SrLa2Au3 (1 0 1) surface (P4/mmm) | an ML model of the study of adsorption in HSE06+D4 (starting from r²SCAN's structures) | HSE06+D4 adsorption energy of hydrogen: -0.6 eV
MoNi3 on c-BN(110) | ML-r²SCAN with HSE06 band edges (remark: this method failed a lab check) | n-type SBH: 3.0 eV
Ba2Mg2Sb2O (P63/mmc) | ML-r²SCAN+rVV10 | average electron effective mass: 0.3 m0
V5Si2O12 (C2/m), neutral Va_V center, V-rich | ML-DFT-r2SCAN | ΔEf: 3.6 eV
interface of Sr0.5Ca0.5Zr0.75Hf0.25O3 with sodium antimonate on a (001) CaZr0.5Ge0.5O3 substrate | an ML model of a dielectric-dependent hybrid with spin–orbit coupling (remark: this method failed a lab check) | valence band offset Ev(Sr0.5Ca0.5Zr0.75Hf0.25O3) − Ev(NaSbO3): 0.6 eV
AgSbS (Pnma) | ML-DFT-r2SCAN | predicted energy gap: 0.3 eV
AgGe8 (I4/mmm) | ML-DFT-r2SCAN | shear modulus of elasticity: 36 GPa
Sr3Cu9As7 (C2/m) | ML-DFT-r2SCAN | shear modulus of elasticity: 35 GPa